Wherever a method is named below, the value is a machine-learned estimate of what it would give, not a calculation or measurement. Some random noise has been added.

Method: surrogate DFT-r2SCAN; property: interfacial segregation energy (energy at the preferred interface site, taking the semiconductor interior as zero); structure: an extra Pt atom between lattice sites at the interface of PdCu₃ on Si(111) (remark: an idealized interface); value: -2.38 eV.
Using surrogate DFT-HSE06, we find that the interstitial trapping energy (energy before capture minus energy after, neutral charge states throughout) for an extra Cl atom between lattice sites held at a vacancy decorated with four Bi on adjacent substitutional sites in diamond cubic Si (Fd-3m) is about 0.24 eV.
For the interfacial work of separation for Ag(111) bonded to C49-structured TiSi₂(001) with B at a dose of 9.8e14 cm^-2 in between (remark: not checked against measurements), the surrogate DFT-r2SCAN value is 1.7 J m⁻².
The surrogate DFT-HSE06 binding energy for neutral pair from neutral constituents (> 0 is attractive) for a pair made of a silicon dopant on an arsenic site and a manganese interstitial (Si$_\text{As}$–Mn$_\text{i}$) in zincblende boron arsenide is 2.06 eV.
The short answer is that the surrogate DFT-HSE06 complex binding energy for neutral defects (energy cost of separating the pair) for the Ta(Ge)–Wᵢ center in Ge is about 1.8 eV.
Based on surrogate DFT-HSE06, the incremental interstitial binding energy for interstitial vanadium bound to a vacant site bordered by three As in substitutional positions in Si (remark: all defects neutral) is estimated at 2.4 eV.
For the work of separation after relaxation of the Ir(111)/polar orthorhombic hafnia-structured HfO₂(110) interface after the addition of 12.3 atoms of Cl per square nanometre (remark: not checked against measurements), surrogate DFT-r2SCAN yields 0.7 J m⁻².
We report the surrogate DFT-HSE06 binding energy E_b for neutral defects (> 0 is attractive) for the B–Sb complex (B_{Si}–Sb_{Si}) in beta-Si₃N₄ as 4.8 eV.
In this work, the dopant segregation energy (positive if the dopant prefers the semiconductor interior to every interface site) for an interstitial Zn atom at the interface of Si(110) with an overlayer of VSi₂ (CrSi2 type) (remark: an idealized interface) at the surrogate DFT-r2SCAN level is -1.7 eV.
The segregation energy (best interface site versus semiconductor bulk, negative values favour pile-up) for Cr on SiGe(001) with Cl at an interstitial site at the interface (remark: an idealized interface), according to surrogate DFT-r2SCAN, is -1.9 eV.
For H on O's site next to Pd on Zr's site in monoclinic ZrO2 (P21/c), surrogate DFT-HSE06 gives the E_bind (neutral defects, positive means attraction) as 1.45 eV.
In this work, the relaxed work of separation for Al₃Sc(111) deposited over P impurities at 8.5e14 cm⁻² on WSi₂(001) (remark: not checked against measurements) at the surrogate DFT-r2SCAN level is 1.18 J m⁻².
Using surrogate r2SCAN+rVV10, we find that the relaxed work of separation (cost per unit area of detaching the film, with the impurity on the more favourable face) for LiF(001) coated with Rh(111), with S at 6.9 atoms per nm² at the boundary (remark: this method failed a lab check: a work of adhesion's change between two substrates) is 0.3 J m⁻².
If surrogate DFT-HSE06 is used for the S_O–S_O pair in rutile TiO₂, the resulting pairing energy (positive means attraction) for neutral pair from neutral constituents is 0.6 eV.
Estimated work of separation after relaxation for a layer of TiN(001) on a substrate of rutile-structured TiO₂(100) with Mn at an areal density of 9.9 nm^-2 sandwiched between them (remark: not checked against measurements) (surrogate DFT-r2SCAN): 1.5 J m⁻².
Q: What is the surrogate DFT-HSE06 E_bind (energy released on pairing) for neutral defects for arsenic substituting for magnesium neighboring scandium in an interstitial position (As_Mg–Sc_i) in rock-salt magnesium monoxide? A: about 7.26 eV.
Our surrogate DFT-r2SCAN estimate of the relaxed interfacial work of separation for Bi(0001)/tungsten carbide-structured TaN(101̄0) with 9.9 atoms/nm² of S between film and substrate (remark: not checked against measurements) is 0.2 J m⁻².
We consider Ir(111) in contact with ZnTiO₃(0001) across an interface containing a sheet density of 6.8e14 Mn atoms per cm² (remark: this method failed a lab check: a work of adhesion's change between two substrates), for which the surrogate r2SCAN+rVV10 relaxed work of adhesion is about 3.1 J m⁻².
